Q: What does ML-r²SCAN with HSE06's shift give for amorphous Ge28As52Se20 (remark: a learned potential made the glass; this method failed a lab check)?
A: The predicted E_g (Tauc) is 0.8 eV.

Task: estimate the ML-r²SCAN with HSE06's shift result for amorphous 54In2O3–46Al2O3 (mol%) (remark: a learned potential made the glass; this method failed a lab check).
Answer: predicted E_g (Tauc) 3.0 eV

Task: estimate the ML-r²SCAN with HSE06's shift result for amorphous 36.8P2O5–52.9SiO2–10.3Lu2O3 (mol%) (remark: a learned potential made the glass; this method failed a lab check).
Answer: predicted E_g (Tauc) 7.3 eV

Task: estimate the ML-r²SCAN with HSE06's shift result for Ge19As18In63 glass (remark: a learned potential made the glass; this method failed a lab check).
Answer: predicted E_g (Tauc) 0.4 eV

Task: estimate the ML-r²SCAN with HSE06's shift result for amorphous Si39Hf16Se45 (remark: a learned potential made the glass; this method failed a lab check).
Answer: predicted E_g (Tauc) 1.8 eV

Task: estimate the ML-r²SCAN with HSE06's shift result for amorphous Hf65N26Mg9 oxide (remark: a learned potential made the glass; this method failed a lab check).
Answer: predicted E_g (Tauc) 4.2 eV

Q: What does ML-r²SCAN with HSE06's shift give for amorphous 32.5Y2O3–34.4ZrO2–33.1HfO2 (mol%) (remark: a learned potential made the glass; this method failed a lab check)?
A: The predicted E_g (Tauc) is 5.3 eV.

Task: estimate the ML-r²SCAN with HSE06's shift result for amorphous Ti56Al29Mg15 oxynitride with 21% N (remark: a learned potential made the glass; this method failed a lab check).
Answer: predicted E_g (Tauc) 3.6 eV

Task: estimate the ML-r²SCAN with HSE06's shift result for amorphous Pt43Zn29Al14Hf14 oxide (remark: a learned potential made the glass; this method failed a lab check).
Answer: predicted E_g (Tauc) 3.8 eV

Q: What does ML-r²SCAN with HSE06's shift give for amorphous Si0.72La0.28O0.523N0.891 (remark: a learned potential made the glass; this method failed a lab check)?
A: The predicted E_g (Tauc) is 4.3 eV.

Task: estimate the ML-r²SCAN with HSE06's shift result for amorphous 60.9HfO2–14.9Al2O3–24.1TiO2 (mol%) (remark: a learned potential made the glass; this method failed a lab check).
Answer: predicted E_g (Tauc) 4.3 eV

Q: What does ML-r²SCAN with HSE06's shift give for amorphous Ge0.53Nb0.47O1.464N0.514 (remark: a learned potential made the glass; this method failed a lab check)?
A: The predicted E_g (Tauc) is 3.4 eV.

Task: estimate the ML-r²SCAN with HSE06's shift result for amorphous 44GeO2–39MgO–17ZrO2 (mol%) (remark: a learned potential made the glass; this method failed a lab check).
Answer: predicted E_g (Tauc) 4.8 eV

Q: What does ML-r²SCAN with HSE06's shift give for amorphous Al15P11Se74 (remark: a learned potential made the glass; this method failed a lab check)?
A: The predicted E_g (Tauc) is 1.6 eV.

Q: What does ML-r²SCAN with HSE06's shift give for amorphous 39.9Y2O3–44.8TiO2–15.4WO3 (mol%) (remark: a learned potential made the glass; this method failed a lab check)?
A: The predicted E_g (Tauc) is 4.3 eV.

Q: What does ML-r²SCAN with HSE06's shift give for amorphous 36.4Al2O3–60.1TiO2–3.5Ta2O5 (mol%) (remark: a learned potential made the glass; this method failed a lab check)?
A: The predicted E_g (Tauc) is 4.2 eV.